Values estimated by a neural network for materials that may not exist (not simulated directly).

Gd2SiB4S2O17 in #113; ML-r2SCAN (remark: without LO-TO splitting); ω_max(Γ) 1394 cm⁻¹
rubidium tantalate in #227; ML-r2SCAN (remark: without LO-TO splitting); ω_max(Γ) 875 cm⁻¹
Mg3Fe12P6S6O28F8 in #7; ML-r2SCAN+U (remark: without LO-TO splitting); ω_max(Γ) 1217 cm⁻¹
CsPrO2 in #166; ML-r2SCAN+rVV10 (remark: without LO-TO splitting); ω_max(Γ) 434 cm⁻¹